A fitted model's guesses for known or invented materials (not simulated directly).

We ran ML-r2SCAN+rVV10 on Nb$_3$Ge(100) grown on NaMgAs(001) (remark: this method failed a lab check) and found that its W$_{sep}$ is 1.08 J m⁻².

When tetragonal PbTiO$_3$(100) grown on orthorhombic CsPbBr$_3$(010) is calculated with ML-r2SCAN+rVV10 (remark: this method failed a lab check), the W$_{sep}$ is 0.78 J m⁻².

When P63/mmc Pt2B(0001) on Pmmn Cu3Sn(001) is calculated with ML-r2SCAN+rVV10 (remark: this method failed a lab check), the W$_{sep}$ is 3.02 J m⁻².

When LaOCl(001) grown on tetragonal ZrO$_2$(001) is calculated with ML-r2SCAN+rVV10 (remark: this method failed a lab check), the W$_{sep}$ is 0.63 J m⁻².